Estimates, from a fitted model

Columns: ML-estimated fundamental gap [eV]; ML-estimated highest Raman-active frequency [wavenumbers]
Pb0.8Cd0.2I2 [P63mc, No. 186] = 2.5 128
CuGa0.86Zn0.14Se2 = 1.6 258
V2Hg2H4O9 = 3.0 2393
CsYHgTe0.12Se2.88 = 2.4 237
Zn0.99Ho0.01O = 3.3 559
K2MgCl3Br = 6.9 307
LuSbTe3 = 0.47 172
Cs10Zn4Ge4Se17 = 2.4 297
In1.67Cu0.33Se2.85 = 1.1 229
Ag2SrGeTe4 = 0.8 219
Y2SeO2 [P-3m1, No. 164] = 3.7 439
Sb1.78Cu0.22S3 = 1.3 342
KCsO = 2.3 285
Gd2S0.75Se2.25 = 2.0 262
Tb0.2Ga1.8O3 = 5.0 772
Sr0.8Cd0.2PdPbS4 = 1.2 382